Estimates, from a fitted model

Columns: ML-estimated electrical resistivity [μΩ cm]; ML-estimated mean atomic volume [Å³]; ML-estimated formation enthalpy [eV atom⁻¹]
CeP₂Rh₂ = 100 16.30 -1.17
B0.6Ti0.4 = 19 9.38 -1.02
Ca6Si4Ge26Ir11 = 130 17.81 -0.47
GdPPt₃ = 100 17.16 -1.04
YPt₂Pb = 45 20.4 -0.84
Tb₃MnB₇ (Cmcm, no. 63) = 100 11.70 -0.63
PrNi₃C = 80 13.21 -0.35
Pd₃As₂ = 57 15.74 -0.44
HoSiPt₂ = 73 17.15 -1.17
Ga₂W₃N = 79 13.50 -0.14
MnRhO₂ = 16 11.56 -1.44
Nb7Se4 = 160 18.39 -0.64
Zr₃GeC₂ = 36 15.05 -1.02
ScPd6Ga6 = 43 15.32 -0.72
TaNd₀.₀₇₃₈Fe₁.₁₅₆₂Te₃ = 390 24.5 -0.35
Ce2.4La0.6InO0.87 = 76 25.9 -1.42